Properties predicted by machine learning for possibly hypothetical materials (not first-principles results).

With ML-r2SCAN, we obtain for K2Nb3SbO11 (P1) an ε∞ of 4.53. With ML-HSE06, we obtain for Sm2Zr2O7 (samarium zirconate) (Fd-3m, No. 227) an ε∞ of 4.12. With ML-r2SCAN, we obtain for MoFrO3F (P2_1/m, No. 11) an electronic part of the relative permittivity at the r²SCAN level of 2.99. With ML-r2SCANh, we obtain for Bi2Ge3O9 (P3c1, No. 158) an ε∞ of 3.91. With ML-HSE06, we obtain for CuNd3GeS7 (P6_3, No. 173) an ε∞ of 6.57. Calculations on GaBiSe (Pnma, No. 62) with ML-r2SCAN yield an electronic part of the relative permittivity at the r²SCAN level of 11.4. Calculations on RaFe(AsO4)2 (P-1) with ML-r2SCAN+U and HSE06 yield an ε∞ of 3.77. With ML-r2SCAN+U and HSE06, we obtain for MnScAsO6 (P312, No. 149) an ε∞ of 4.85. Calculations on CoHfO3 (Pna21) with ML-r2SCANh yield an ε∞ of 4.50. With ML-HSE06, we obtain for SnCdMn2Te4O14 (Pmmn, No. 59) an ε∞ of 3.88. Calculations on Sr7SnB6O18 (R-3, No. 148) with ML-r2SCAN yield an electronic part of the relative permittivity at the r²SCAN level of 2.95. With ML-HSE06, we obtain for LaNiSb (F-43m) an ε∞ of 16.4. With ML-r2SCAN, we obtain for ordered Mg0.2Zn0.8Se (P3m1, No. 156) an electronic part of the relative permittivity at the r²SCAN level of 5.79. With ML-HSE06, we obtain for K2CrO4 (Pnma) an ε∞ of 2.65. Calculations on NaCaP3O9 (P2_12_12_1, No. 19) with ML-r2SCAN yield an ε∞ of 2.41. Calculations on Mn2Ba2OSe2F2 (I4/mmm, No. 139) with ML-r2SCAN and HSE06 yield an ε∞ of 4.58. Calculations on SnZrCa2Si2O10 (Pna2_1, No. 33) with ML-HSE06 yield an ε∞ of 3.12. Calculations on LaBaSbO5 (Pm, No. 6) with ML-HSE06 yield an ε∞ of 3.70. With ML-HSE06, we obtain for LiGaI4 (P21/c) an ε∞ of 3.98. With ML-r2SCAN, we obtain for Ga4RaO7 (P-1, No. 2) an ε∞ of 3.31. With ML-r2SCAN and r2SCAN+rVV10, we obtain for Ba2YAlSe5 (Cmc21) an ε∞ of 5.52. With ML-r2SCAN, we obtain for Tb4N2Se3 (C2/m, No. 12) an ε∞ of 6.49. Calculations on Cs2SrBi2Br7N (C2) with ML-r2SCAN and HSE06 yield an ε∞ of 3.73. With ML-r2SCAN+U and HSE06, we obtain for NiAl2Cl8 (nickel tetrachloroaluminate) (Pmmm, No. 47) an ε∞ of 2.66. With ML-HSE06, we obtain for V4Cr3CaH12 (P1, No. 1) an ε∞ of 11.0. With ML-HSE06, we obtain for YNiSeO7H3 (Pnma, No. 62) an ε∞ of 3.00. With ML-r2SCANh, we obtain for Ba6O5Se (C2/m, No. 12) an ε∞ of 3.98. Calculations on monoclinic samarium oxide with ML-r2SCAN yield an ε∞ of 4.29. Calculations on Ti3GeO8 (P2/m, No. 10) with ML-r2SCANh yield an ε∞ of 5.69. With ML-r2SCAN, we obtain for VAsO4·H2O (P-1, No. 2) an ε∞ of 3.64. With ML-r2SCAN, we obtain for Sc2Se2S (C2/m, No. 12) an ε∞ of 7.92. Calculations on SnGeTe2 (Pm) with ML-r2SCAN and r2SCAN+rVV10 yield an ε∞ of 29.4.